Approximate values from a learned model for real and hypothetical materials (not first-principles results):

crystal	symmetry	theory	ε∞
GaSF	No. 131	ML-r²SCAN	4.61
HoCr2RhO6	Cm	ML-r2SCAN+U and HSE06	5.40
Mg2ScAlPbO5F2	I4/mcm	ML-r²SCAN	3.85
PaTi2BiNa2O3F12	No. 9	ML-r2SCANh	2.66